# ML estimates for materials that may not exist

Calculations on a (1 0 2) slab of C₁₇H₁₇NO₅ [P1̄] (from the bulk band edges) with ML-r2SCAN meta-GGA yield an E_vac − E_VBM of 5.55 eV.